Rough figures, taken from calculations and perturbed at random

approximate HSE06 run on monoclinic HfO2, H atom at an interstitial site paired with an O_i interstitial finished: binding energy (positive if they attract) (H_i(+1) + O_i(-2) → H_i–O_i(-1)) = 1.46 eV